ML-DFT (r2SCAN) predicts that amorphous tantalum niobium titanium yttrium oxide (Ta0.33Nb0.3Ti0.19Y0.18O2.225) (remark: a learned potential made the glass) has a total dielectric constant (electronic + ionic) of 21.7.